## a-SiO$_2$/a-HfO$_2$ heterostructure with a ternary oxide interlayer of 75 cation% Yb and 25 cation% Ti
ML-r²SCAN results
remark: a learned potential made the glass; this method failed a lab check; the HfO2 is largely crystalline
threshold voltage shift ΔV$_{th}$: -0.153 V

## amorphous Mg$_{0.42}$Al$_{0.41}$Ga$_{0.17}$O$_{1.29}$
ML-HSE06 results
remark: a learned potential made the glass
predicted bandgap energy with band tails included: 4.57 eV